At the ML-DFT-r2SCAN level, largely disordered AlBa on amorphous Al2O3 (remark: a learned potential made the glass) shows a W_sep (unrelaxed) of 2.1 J/m².
At the ML-DFT-r2SCAN level, a crystalline Cd₃Ba gate electrode on a-Al₂O₃, with 2 O/nm² at the interface (remark: a learned potential made the glass) shows a W_sep (unrelaxed) of 2.0 J/m².